compound	space group	system	method	remark	result
Au2 Cu1 In1 O6	C2/c	-	ML-HSE	-	estimated band gap 1.94 eV
amorphous Co48B33Zr15Sc4	-	-	ML-r²SCAN	a learned potential made the glass; the modulus is about 15% above a fully relaxed glass's	E 183 GPa
amorphous Al0.36La0.34Si0.3O1.65	-	-	ML-r2SCAN+rVV10	a learned potential made the glass	mass density 4.21 g/cm3
Ca2 N3 Nb1	Cm	vacancy on the N sublattice (V_N)	ML-HSE	further charges may be stable	donor level (0/+) above E_v 2.42 eV
Nd2 O2 S1	I4/mmm	neutral vacancy on the Nd sublattice (V_Nd), Nd-rich	ML-r²SCAN	-	formation energy 11.56 eV
interface of β-(AlxGa1−x)2O3 (x = 0.75) with β-AlGaO3 on β-In0.25Ga1.75O3(010)	-	-	an ML model of a dielectric-dependent hybrid with spin–orbit coupling	this method failed a lab check	VBO (first layer relative to the second layer) -0.12 eV
interface of ZnxCd1−xSe (x = 0.4375) with In0.1875Ga0.8125As0.1875Sb0.8125 on AlSb(110)	-	-	ML-HSE06 with spin–orbit coupling	this method failed a lab check	CBO (second layer relative to the first layer) 0.27 eV
crystalline Zr3MoN4 in contact with a-Al2O3, with 4.5 interfacial O atoms per nm²	-	-	ML-r²SCAN	a learned potential made the glass	rigid work of separation 4.41 J/m²
defect chalcopyrite ZnAl2Se4	-	Al-on-Zn antisite (Al_Zn), in the growth that favours it most	ML-r2SCAN with HSE06 band edges	further charges may be stable	energy of defect formation with the Fermi level at the gap centre -0.24 eV
interface of LaAlO3 with LaAlxY1−xO3 (x = 0.75) on Ba0.5Sr0.5TiO3(001)	-	-	an ML model of a dielectric-dependent hybrid with spin–orbit coupling	this method failed a lab check	VBO (first layer relative to the second layer) 0.09 eV
Bi1 Ho2 Ni2	Cmmm	(010) slab	ML-r²SCAN	-	OH adsorption energy (r2SCAN) -1.91 eV
Ga2 Ge1 Se2	P3m1	-	ML-r2SCAN+rVV10	-	estimated band gap 0.85 eV
CsUBeInP4O16	P-1	-	ML-HSE	-	ε_inf 2.58
amorphous Zn0.36Ga0.25Hf0.24In0.15O1.44	-	-	ML-r2SCAN+rVV10	a learned potential made the glass	mass density 6.78 g/cm3
Be3 Mg1 Mn1 O6	R-3c	-	ML-r2SCAN+U	without LO-TO splitting	top zone-centre optical mode 918 1/cm
film of a-La0.7Ba0.3O1.16N0.13 on Si	-	-	ML-r2SCAN with hybrid band edges	a learned potential made the glass; this method failed a lab check	conduction-edge offset (barrier for electrons) 0.94 eV
La1 Nb1	Pmma	-	ML-r²SCAN	-	modulus of rigidity (G) 18.1 GPa
amorphous Ge0.39Si0.31Te0.13S0.17	-	-	ML-r2SCAN+rVV10	a learned potential made the glass	formation energy 0.00 eV atom⁻¹
S1 Se1 Sn1	P-6m2	-	ML-r2SCAN+rVV10	-	effective mass of holes 0.85 m0
Hf1 Li6 Zn2	Pnnm	-	ML-r²SCAN	-	compression modulus 27.6 GPa
Pb3ZrTi2O9	Pmm2	(010) surface, from the bulk band edges	ML-r2SCAN+U	-	ionisation energy 5.49 eV
ZnSe/In0.875Ga0.125P on GaAs(001)	-	-	ML-HSE06 with spin–orbit coupling	this method failed a lab check	VBO (first layer relative to the second layer) -0.53 eV
N2 Ti1 Y1	P4/mmm	N vacancy (V_N) diffusion, path: the easiest	ML-r2SCAN on a learned potential's paths	-	migration energy 2.11 eV
Bi1 La4 N1 Sb1	Cmcm	neutral vacancy on the N sublattice (V_N), N-rich	ML-r2SCAN+rVV10	-	formation energy 3.40 eV
Cu6Mn9O20	P-1	at 300 K	ML-r2SCAN+U	-	phonon thermal conductivity of the isotopically pure crystal 4.5 W m-1 K-1
As3 Fe1 H6 O6	R-3	-	ML-r2SCAN+rVV10	-	modulus of rigidity (G) 12.5 GPa
Au1 Ca2 Sn1	Fm-3m	-	ML-r²SCAN	-	estimated band gap 0.00 eV
Ca2SiB	Cmcm	neutral B vacancy, B-rich	ML-r²SCAN	-	formation energy 1.27 eV
Li4 N2 Zn1	R-3m	-	ML-r²SCAN	-	conduction-band effective mass 0.53 m0
Hf4 Ru8 Ti9 Zr3	P1	(-111) slab	ML-r²SCAN	-	surface energy γ 2.22 J/m²
Cd1 K6 S12 Sb2 Tl2	P-1	-	ML-r²SCAN	-	ion-clamped dielectric constant (r²SCAN) 4.54
amorphous Zr0.46Hf0.25Li0.17B0.12O1.685	-	-	ML-r2SCAN+rVV10	a learned potential made the glass	mass density 5.99 g/cm3